Approximate values from a learned model for real and hypothetical materials:

Compound & Symmetry & Method & Remark & Result \\
\hline
melt-quenched amorphous SiAsSe (atomic ratio Si:As:Se = 4:12:84) & - & ML-HSE06 hybrid DFT & a learned potential made the glass & predicted bandgap energy with band tails omitted 2.23 eV \\
SrS2(112)/SiO2(101) [P41212] heterojunction & - & ML-r2SCAN+rVV10 with HSE06 band edges & - & valence band offset ΔE_v (positive if lower in SiO2) 4.16 eV \\
ZrSe3(001)/In2O3(110) heterojunction & - & ML-r2SCAN+rVV10 with HSE06 band edges & - & valence band offset ΔE_v (positive if lower in In2O3) 0.66 eV \\
amorphous Ga59In32W6Ti3 oxide & - & ML-r2SCAN+rVV10 & a learned potential made the glass & energy of formation from the elements -2.00 eV/atom \\
Sr15Si6P32 & P42212 & ML-r2SCAN meta-GGA & - & electron effective mass m* 1.13 m0 \\
a-TaAlB (atomic ratio Ta:Al:B = 77:16:7) & - & ML-r2SCAN meta-GGA & a learned potential made the glass & energy of formation from the elements 0.00 eV/atom \\
Ba3Ca2O5 & P1 & ML-r2SCAN+U & - & predicted band gap E_g 2.77 eV \\
melt-quenched amorphous Sn19.4Ge10.5Ga4.1O66 & - & ML-r2SCAN+rVV10 & a learned potential made the glass & mass per unit volume 5.76 g/cc \\